Surrogate-model predictions

## Pm-3m HoTl(100) on P6/mmm FeSn(0001)
surrogate r2SCAN+rVV10 results
work of separation (WoS): 3.1 J/m²

## rhombohedral RbHoO$_2$(0001)/orthorhombic OsP$_2$(001) stack
surrogate r2SCAN+rVV10 results
work of separation (WoS): 0.5 J/m²

## cubic HfRu(100)/hexagonal Nd$_2$O$_3$(0001) stack
surrogate r2SCAN+rVV10 results
remark: this method failed a lab check: work of separation
work of separation (WoS): 2 J/m²

## L12 NbRh$_3$(111)/cubic Ir(100) stack
surrogate r2SCAN+rVV10 results
work of separation (WoS): 5.6 J/m²

## cubic Mo$_3$Si(110)/tetragonal CrO$_2$(100) stack
surrogate r2SCAN+rVV10 results
work of separation (WoS): 3.1 J/m²

## Cmcm TaB(010) on Pnma YCuS2(100)
surrogate r2SCAN+rVV10 results
remark: this method failed a lab check: work of separation
work of separation (WoS): 1.9 J/m²

## Fm-3m RbI(100) on Fm-3m BaS(100)
surrogate r2SCAN+rVV10 results
work of separation (WoS): 0.2 J/m²

## orthorhombic FeB(001)/orthorhombic BaPd(010) stack
surrogate r2SCAN+rVV10 results
work of separation (WoS): 1.3 J/m²

## cubic FeRh(110)/hexagonal WSe$_2$(0001) stack
surrogate r2SCAN+rVV10 results
remark: this method failed a lab check: work of separation
work of separation (WoS): 0.9 J/m²

## cubic KMgF$_3$(100)/rhombohedral La$_4$Ti$_3$O$_{12}$(0001) stack
surrogate r2SCAN+rVV10 results
work of separation (WoS): 0.9 J/m²

## Pnma Pt3Ge2(001) on R-3m KPrS2(0001)
surrogate r2SCAN+rVV10 results
remark: this method failed a lab check: work of separation
work of separation (WoS): 0.5 J/m²

## tetragonal SrGa$_4$(101)/bcc Li(111) stack
surrogate r2SCAN+rVV10 results
work of separation (WoS): 2.1 J/m²

## orthorhombic GeSe(001)/monoclinic SrNb$_2$O$_6$(010) stack
surrogate r2SCAN+rVV10 results
work of separation (WoS): 0.4 J/m²

## hexagonal Ti$_2$AlC(0001)/ilmenite-type CaSnO$_3$(0001) stack
surrogate r2SCAN+rVV10 results
remark: this method failed a lab check: work of separation
work of separation (WoS): 4.1 J/m²

## Ir(001) on GaN(10−10) (wurtzite structure)
surrogate r2SCAN+rVV10 results
remark: this method failed its lab check
interfacial cleavage energy: 3 J/m²

## anti-Ruddlesden-Popper Ca$_4$P$_2$O(001)/tetragonal SrS$_2$(001) stack
surrogate r2SCAN+rVV10 results
work of separation (WoS): 1.1 J/m²

## hexagonal LaGa$_2$(0001)/WC-type MoP(0001) stack
surrogate r2SCAN+rVV10 results
work of separation (WoS): 4 J/m²

## rhombohedral ZrCl$_2$(0001)/tetragonal MgF$_2$(110) stack
surrogate r2SCAN+rVV10 results
work of separation (WoS): 0.2 J/m²

## Pnma Fe3C(010) on Pnma NiGe(001)
surrogate r2SCAN+rVV10 results
work of separation (WoS): 3.3 J/m²

## Ta(110) on Ga2O3(010) (β-gallia structure)
surrogate r2SCAN+rVV10 results
remark: this method failed a lab check: a work of adhesion's change between two substrates
interfacial cleavage energy: 3.5 J/m²

## TiAl(101) on Ta-terminated tungsten carbide-type TaN(10−12)
surrogate r2SCAN+rVV10 results
remark: this method has passed no lab check, and failed one on pairs that react
interfacial cleavage energy: 3.6 J/m²

## tetragonal NbPd$_3$(112)/orthorhombic Ta$_3$N$_5$(001) stack
surrogate r2SCAN+rVV10 results
remark: this method failed a lab check: work of separation
work of separation (WoS): 2.5 J/m²

## P63/mcm Sc5Si3(10-10) on Pbcn CaNb2O6(100)
surrogate r2SCAN+rVV10 results
remark: this method failed a lab check: work of separation
work of separation (WoS): 1.6 J/m²

## Pt(111) on Si2N2O(110) (sinoite structure)
surrogate r2SCAN+rVV10 results
remark: this method failed its lab check
interfacial cleavage energy: 1.9 J/m²

## rhombohedral KLaO$_2$(0001)/trigonal Tm$_2$O$_2$S(0001) stack
surrogate r2SCAN+rVV10 results
work of separation (WoS): 0.4 J/m²

## TiN(001) on TiO2-terminated BaTiO$_3$(001)
surrogate r2SCAN+rVV10 results
remark: this method failed a lab check: a work of adhesion's change between two substrates
interfacial cleavage energy: 1.8 J/m²

## P63/m Ti3Se4(10-10) on Pnma CoB(110)
surrogate r2SCAN+rVV10 results
work of separation (WoS): 2.3 J/m²

## orthorhombic InS(010)/tetragonal InGaP$_2$(100) [zincblende (110)] stack
surrogate r2SCAN+rVV10 results
work of separation (WoS): 1.2 J/m²

## orthorhombic Ni$_2$Ge(001)/cubic LaNi$_2$(100) stack
surrogate r2SCAN+rVV10 results
work of separation (WoS): 3.5 J/m²

## I4mm BaSrTi2O6(100) [perovskite (110)] on I41/amd Mg2NF(101)
surrogate r2SCAN+rVV10 results
work of separation (WoS): 1.2 J/m²

## fcc Pt(100)/C15 MgCu$_2$(110) stack
surrogate r2SCAN+rVV10 results
work of separation (WoS): 4.3 J/m²

## γ′-Cu$_3$Al(001)/cubic ThN(100) stack
surrogate r2SCAN+rVV10 results
work of separation (WoS): 2.3 J/m²